Estimates from a network trained on simulations for real and hypothetical materials (not simulated directly).

We ran ML-r2SCAN+rVV10 on the single-layer PdS₂/NbS₂ interface and found that its unrelaxed work of separation W_sep is 0.31 J m-2.
We ran ML-r2SCAN+rVV10 on monolayer α-In2Se3 (tetrahedral In down) on VS2 and found that its unrelaxed work of separation W_sep is 0.25 J m-2.